Rough figures, taken from calculations and perturbed at random

4H-SiC, B at a site normally held by C in the first coordination shell of a single P atom replacing Si | approximate HSE06 | binding energy (positive if they attract) (B_C(0) + P_Si(+1) → B_C–P_Si(+1)) 0.57 eV
monoclinic ZrO2 (P21/c), V_O-V_Zr complex | approximate HSE06 (remark: the host may rearrange around v_O–v_Zr(+2); a lower state of v_O–v_Zr(+2) may be missing; the host may rearrange around v_O–v_Zr(+1)) | thermodynamic charge transition level (+2/+1) from the valence band 0.89 eV
wurtzite AlN, C replacing a N atom next to S on the N site | approximate HSE06 (remark: C_N(+5) may not be converged) | Fermi-level-dependent binding energy at the valence band's top -1.28 eV
monoclinic HfO2, tungsten on the hafnium site beside calcium in place of one hafnium atom | approximate HSE06 | Fermi-level-dependent binding energy at mid-gap 1.38 eV
wurtzite GaN (P63mc), substitutional C on the Ga sublattice next to a vacant Ga site | approximate HSE06 | binding energy (positive if they attract) (C_Ga(+1) + v_Ga(+1) → C_Ga–v_Ga(+2)) 0.74 eV
Hf0.5Zr0.5O2 in hafnia's polar orthorhombic form, with Hf and Zr in alternate (001) planes, Si_Hf-W_Hf complex | approximate HSE06 | +3/+2 level below the conduction band minimum 4.57 eV
zircon, ZrSiO4, one F atom in place of a host O atom paired with the H_i defect at nearest-neighbour distance | approximate HSE06 | transition level above valence band (0/-1) 5.4 eV
α-quartz SiO2, N_O substitutional defect and a single Hf atom replacing Si side by side | approximate HSE06 (remark: Hf_Si–N_O(+3) may not be converged) | ε(+3/+2) − E_V 0.33 eV
Y2O3 (Ia-3), S migration by the interstitial mechanism, bixbyite, charge +2 | approximate r2SCAN | energy barrier for diffusion (excluding formation) (in all three dimensions) 1.55 eV
beta-Ga2O3 (C2/m), Cl on O's site next to S on O's site | approximate HSE06 | complex binding energy, Cl_O(+1) + S_O(0) → Cl_O–S_O(+1) 0.33 eV
corundum (Al2O3), Si-on-Al substitution in the first coordination shell of Zr substituting for Al | approximate HSE06 | stabilization energy of the pair in Si_Al(+1) + Zr_Al(+1) → Si_Al–Zr_Al(+2) -0.51 eV
quartz-type GeO2, Pt atom at an interstitial site [0] | approximate r2SCAN | migration barrier (along [0 0 1]) 0.65 eV